Estimates, from a fitted model

The room-temperature ML-estimated bandgap of Sr3GeTe4 is 0.24 eV.